Estimates, from a fitted model

For each compound: ML-estimated band gap [eV]; ML-estimated thermal conductivity [W/(m K)]; ML-estimated modulus of compression [GPa]
CuBiS$_{0.24}$Se$_{0.76}$O, 0.83 0.79 83
Nb$_{2}$NdRb$_{2}$ClO$_{7}$, 3.32 1.23 59
ScSrC$_{4}$N$_{7}$, 3.95 3.43 59
KAg2BS6, 2.51 0.72 24.3
Ga4Mo2PbSeS10, 1.96 1.40 39.1
mercury gallium telluride, 1.30 1.26 32.2
HgI$_{0.95}$Br$_{0.05}$, 2.26 0.430 15.7
Ta$_{3}$Li$_{3}$Cs$_{2}$Se$_{4}$O$_{18}$, 4.46 1.21 38.1
germanium(II) chloride, 4.09 1.57 19.2
GeIn$_{2}$Se$_{4}$, 1.44 0.80 36.0
Zn$_{2}$AsN$_{3}$, 2.85 16.4 165
ZnSrS$_{2}$, 3.31 1.79 58
AlN$_{0.98}$Ge$_{0.02}$, 5.70 82 211
Ag$_{0.95}$Hg$_{0.05}$RhSnS$_{4}$, 1.13 1.44 84
LaPS$_{4}$, 3.56 1.62 44.4
Pb$_{0.6}$Sn$_{0.4}$Se, 0.10 1.28 52